Estimated by a model fitted to DFT

{"compound": "cubic Y2C3(110)/tetragonal KInTe2(110) interface", "method": "ML-predicted r2SCAN+rVV10", "remark": "this method failed a lab check: work of separation", "work of separation [J/m²]": 1.79}
{"compound": "tetragonal Ti4O5(100)/tetragonal NbRu(110) interface", "method": "ML-predicted r2SCAN+rVV10", "work of separation [J/m²]": 3.85}
{"compound": "rhombohedral LiPb(11-20)/rhombohedral Bi4Te3(10-11) interface", "method": "ML-predicted r2SCAN+rVV10", "remark": "this method failed a lab check: work of separation", "work of separation [J/m²]": 0.72}
{"compound": "cubic PrB6(111)/tetragonal Ta5Ge3(101) interface", "method": "ML-predicted r2SCAN+rVV10", "work of separation [J/m²]": 2.98}
{"compound": "rhombohedral SrSn2As2(0001)/cubic ZrO2(111) interface", "method": "ML-predicted r2SCAN+rVV10", "remark": "this method failed a lab check: work of separation", "work of separation [J/m²]": 0.31}
{"compound": "cubic HoTl(100)/tetragonal ZnIn2Se4(001) interface", "method": "ML-predicted r2SCAN+rVV10", "remark": "this method failed a lab check: work of separation", "work of separation [J/m²]": 2.57}
{"compound": "tetragonal Zr3Te(100)/cubic ZrRh3(100) interface", "method": "ML-predicted r2SCAN+rVV10", "work of separation [J/m²]": 4.22}
{"compound": "Pnma PdGe(101) on Cmcm KCuO2(010)", "method": "ML-predicted r2SCAN+rVV10", "remark": "this method failed a lab check: work of separation", "work of separation [J/m²]": 0.36}
{"compound": "P-4m2 Ga2AsP(001) [zincblende (100)] on I-42m Cu2CdGeSe4(001)", "method": "ML-predicted r2SCAN+rVV10", "work of separation [J/m²]": 1.56}
{"compound": "hexagonal WN(10-10)/tetragonal TlInTe2(100) interface", "method": "ML-predicted r2SCAN+rVV10", "remark": "this method failed a lab check: work of separation", "work of separation [J/m²]": 0.41}
{"compound": "cubic ScB12(111)/trigonal IrGe4(0001) interface", "method": "ML-predicted r2SCAN+rVV10", "work of separation [J/m²]": 3.04}
{"compound": "Cmc21 Bi2GeO5(100) on R-3m Sr3V2O8(01-15)", "method": "ML-predicted r2SCAN+rVV10", "work of separation [J/m²]": 1.16}
{"compound": "I4/mcm W2B(001) on Pca21 CoAsS(010)", "method": "ML-predicted r2SCAN+rVV10", "remark": "this method failed a lab check: work of separation", "work of separation [J/m²]": 3.7}
{"compound": "hexagonal Ho(10-10)/cubic YIr2(110) interface", "method": "ML-predicted r2SCAN+rVV10", "work of separation [J/m²]": 4.16}
{"compound": "tetragonal LaOF(100)/orthorhombic InI(010) interface", "method": "ML-predicted r2SCAN+rVV10", "work of separation [J/m²]": 0.58}
{"compound": "hexagonal Ta4AlC3(0001)/rhombohedral RbDyO2(0001) interface", "method": "ML-predicted r2SCAN+rVV10", "remark": "this method failed a lab check: work of separation", "work of separation [J/m²]": 0.48}